Surrogate-model predictions for materials that may not exist

When Y$_{12}$SrBi$_6$ intermetallic (Im-3, No. 204) is calculated with ML-r2SCAN, the longitudinal sound speed is 3.5 km/s.
We ran ML-r2SCAN on Ni2PdSi (P-6m2) and found that its longitudinal sound speed is 5.8 km/s.
We ran ML-r2SCAN+rVV10 on wurtz-stannite AgCd$_2$GaS$_4$ and found that its longitudinal sound speed is 4.3 km/s.
When Li$_6$Sc$_5$Al$_6$AsPd$_9$ (Pmmn, No. 59) is calculated with ML-r2SCAN, the longitudinal sound speed is 5.3 km/s.
When AlCrF$_6$ (aluminum chromium fluoride) (R-3, No. 148) is calculated with ML-r2SCAN+U, the longitudinal sound speed is 5.7 km/s.
We ran ML-r2SCAN on La2Ru4Ge3As (P-4m2) and found that its longitudinal sound speed is 5.1 km/s.
When Ca$_3$MoO$_6$ (calcium molybdenum oxide) (P2$_1$/c, No. 14) is calculated with ML-r2SCAN, the longitudinal sound speed is 7.4 km/s.
When Hf3Cu3Pt3AuCl2 (F-43m) is calculated with ML-r2SCAN, the longitudinal sound speed is 3.5 km/s.